Sc2TiTaN4 [P2/m] was studied in ML-r2SCAN, where its Poisson ratio equals 0.215. Within ML-r2SCAN, Mn5AuTe4 [I4/m] is found to have a Poisson ratio of 0.294. Zn4Rh7Si6 [Im-3m] was studied in ML-r2SCAN, where its Poisson ratio equals 0.323. Within ML-r2SCAN, Sr3Ti2VCd9Pd4 [R-3m] is found to have a Poisson ratio of 0.338.